Neural-network predictions for known or invented materials (not simulated directly).

Within ML-r2SCANh, Ba4Nb2O9 (space group P-62m) is found to have a static dielectric constant ε_0 of 17.9.
Within ML-r2SCANh, monoclinic Gd3Lu13O24 (space group C2, monoclinic) is found to have a static dielectric constant ε_0 of 12.4.
Within ML-r2SCAN+rVV10, monoclinic Sr2PaP3 (space group C2/m, monoclinic) is found to have a static dielectric constant ε_0 of 26.5.
triclinic Ca11Mn3Al4As4Se12 (space group P1, triclinic) was studied in ML-r2SCAN and r2SCAN+rVV10, where its static dielectric constant ε_0 equals 13.3.
Within ML-r2SCAN and r2SCAN+rVV10, Ag5Bi2F12 (space group C2/m) is found to have a static dielectric constant ε_0 of 14.2.
B2AsSb (space group P-4m2) was studied in ML-DFT-r2SCAN, where its static dielectric constant ε_0 equals 10.9.
Within ML-DFT-HSE06, Ti3N4 (space group Pnma) is found to have a static dielectric constant ε_0 of 124.
orthorhombic Na3AgSe2 (space group Ibam, orthorhombic) was studied in ML-DFT-r2SCAN, where its static dielectric constant ε_0 equals 7.6.
Within ML-r2SCAN+U and PBEsol+U, LaVO3 (space group P21/c) is found to have a static dielectric constant ε_0 of 26.4.
Within ML-DFT-r2SCAN, triclinic BaSrPN3 (space group P-1, triclinic) is found to have a static dielectric constant ε_0 of 16.7.
cubic CeTh7O16 (space group Fm-3m, cubic) was studied in ML-DFT-r2SCAN, where its static dielectric constant ε_0 equals 22.2.
Be6ZnNiO8 (space group P-31m) was studied in ML-DFT-r2SCAN, where its static dielectric constant ε_0 equals 9.4.
Within ML-DFT-r2SCAN, monoclinic Li4Pt2S6 (space group C2/m, monoclinic) is found to have a static dielectric constant ε_0 of 18.3.
CaHfS3 (space group Pnma) was studied in ML-DFT-r2SCAN, where its static dielectric constant ε_0 equals 33.8.
hexagonal CeInO3 (space group P63cm, hexagonal) was studied in ML-r2SCAN, with HSE06's ε∞, where its static dielectric constant ε_0 equals 14.7.
GdBi2O4At (space group P4/mmm) was studied in ML-DFT-r2SCAN, where its static dielectric constant ε_0 equals 30.1.
SrNaP (space group P63/mmc) was studied in ML-r2SCAN+rVV10, where its static dielectric constant ε_0 equals 19.9.
hexagonal TbScO3 (space group P63cm, hexagonal) was studied in ML-DFT-r2SCAN, where its static dielectric constant ε_0 equals 15.1.
Within ML-DFT-r2SCAN, Ba6La2Lu3InTe15 (space group P1) is found to have a static dielectric constant ε_0 of 16.5.
tetragonal MgBe7Sn8As16 (space group I-4, tetragonal) was studied in ML-r2SCANh, where its static dielectric constant ε_0 equals 12.3.
AgBS2 (space group I-42d) was studied in ML-DFT-r2SCAN, where its static dielectric constant ε_0 equals 9.2.
orthorhombic Fr2ZnH4 (space group Pnma, orthorhombic) was studied in ML-DFT-r2SCAN, where its static dielectric constant ε_0 equals 8.4.
orthorhombic SnOS (space group Pnma, orthorhombic) was studied in ML-PBE0, where its static dielectric constant ε_0 equals 10.3.
tetragonal CaCd3F8 (space group I41/amd, tetragonal) was studied in ML-DFT-r2SCAN, where its static dielectric constant ε_0 equals 8.0.